All values below are estimates from a machine-learned model of what the named method would give, not calculations or measurements. Some random noise has been added.

ML-estimated HSE06 hybrid DFT pairing energy (neutral pair from neutral constituents, positive means attraction) for Li on In's site next to interstitial Li in InGaZnO4 (P2/m, an ordered alloy): about 4.01 eV.
The ML-estimated HSE06 hybrid DFT binding energy of the complex (> 0 is attractive) for neutral pair from neutral constituents for Ga on Ti's site next to interstitial Co in tetragonal SrTiO3 (I4/mcm) is 2.9 eV.
When the Si_S–Hf_i center in 2H-MoS2 is treated with ML-estimated HSE06 hybrid DFT, the binding energy E_b (neutral pair from neutral constituents, positive = bound) is 1.7 eV.
Within ML-estimated HSE06 hybrid DFT, the pairing energy (neutral defects, isolated defects minus complex) for a copper–sulfur defect pair (Cuᵢ–S_F) in fluorite CaF₂ comes to 5.8 eV.
